Note: every value here is a machine-learned estimate of the named method's result; none was calculated or measured. Some random noise has been added.

With exchange and correlation described by ML-HSE06, the full dissociation energy (cost of separating the cluster into a vacancy and individual dopants, all neutral) for a vacancy whose nearest neighbours include one S and three Sn in Ge is about 4.1 eV.
Turning to an interstitial C atom adjacent to H substituting for Ge in SiGe, the ML-HSE06 binding energy (drop in energy from two distant neutral defects to one neutral pair) amounts to about 3.8 eV.
Turning to one Ti atom in an interstitial position bound to the vacancy-dopant cluster N3V in germanium, the ML-HSE06 interstitial binding energy (relative to the existing neutral cluster and a distant neutral interstitial, positive if bound) amounts to 4.0 eV.
ML-HSE06 predicts the defect-pair binding energy for As at a site normally held by Si next to one Re atom in place of a host Si atom in SiGe, ordered as zinc blende (the real alloy is random) (remark: all defects neutral) to be 1.02 eV.
Entry for the 1NN complex of substitutional P with the Ti_i defect in Ge: ML-HSE06 pair stabilization energy (energy saved by combining two neutral defects into a neutral complex) = 1.1 eV.
The neutral-state binding energy obtained with ML-HSE06 for one Ti atom in an interstitial position adjacent to Se at a site normally held by Ge in germanium is about 1.1 eV.
The interstitial detachment energy (cost of moving the added interstitial far from the cluster, all species neutral) obtained with ML-HSE06 for the complex formed when an extra C atom between lattice sites joins a dopant-vacancy complex of composition C3V in germanium is 4.7 eV.
Estimated total vacancy-dopant binding energy for a single MgSn3V defect in Si (Fd-3m) (remark: all defects neutral) (ML-HSE06): 4.9 eV.
ML-HSE06 | a single O interstitial added to a vacancy with three Si on neighbouring lattice sites in germanium | capture energy (drop in energy on adding one neutral interstitial to the neutral cluster) | 3.4 eV
According to ML-HSE06, the pair binding energy (energy of the isolated neutral defects minus that of the neutral pair) for SiGe, ordered as zinc blende (the real alloy is random) containing the Ca_Ge substitutional defect and an extra Ru atom between lattice sites as nearest neighbours equals 2.88 eV.
Density functional theory with ML-HSE06 puts the pair binding energy (energy of the isolated neutral defects minus that of the neutral pair) for silicon with Ru on the Si sublattice sitting right next to Re on the Si sublattice at 1.0 eV.
If you need the total complex binding energy (summed formation energies of the neutral constituents minus that of the neutral cluster) for a vacant site bordered by one Al and two In in substitutional positions in Ge, ML-HSE06 gives 2.83 eV.
For a pair of adjacent defects in germanium comprising an extra Au atom between lattice sites and Sr at a site normally held by Ge, the ML-HSE06 neutral-state binding energy is 2.0 eV.
For an extra Ti atom between lattice sites directly beside Be on a host lattice site in silicon, the ML-HSE06 binding energy (cost of moving the two defects far apart, all species neutral) is about 2.6 eV.
The interstitial binding energy (relative to the existing neutral cluster and a distant neutral interstitial, positive if bound) that ML-HSE06 assigns to a cluster of two S substituted next to a vacancy in germanium with an extra W atom between lattice sites attached is 2.7 eV.
